Neural-network predictions (not first-principles results)

We ran ML-r²SCAN on Fe3O4Sc [Fm-3m, cubic] and found that its Poisson ratio (ν) is 0.340.

When AlPdTm [Pnma, orthorhombic] is calculated with ML-r²SCAN, the Poisson ratio (ν) is 0.349.

When C7H9Cl3GaN [P-1, triclinic] is calculated with ML-r2SCAN+rVV10, the Poisson ratio (ν) is 0.310.

When YU4Ta2Ti2Nb8 [P4/mmm] is calculated with ML-r²SCAN, the Poisson ratio (ν) is 0.362.

When InAlMoO6 [P42nm] is calculated with ML-r²SCAN, the Poisson ratio (ν) is 0.298.

We ran ML-r²SCAN on ordered LaAl0.5Ga0.5 [P4/mmm, tetragonal] and found that its Poisson ratio (ν) is 0.263.

When MgPtTi4 [P4/mmm, tetragonal] is calculated with ML-r²SCAN, the Poisson ratio (ν) is 0.293.

We ran ML-r²SCAN on Ni5Sc6Zn [Cmmm, orthorhombic] and found that its Poisson ratio (ν) is 0.316.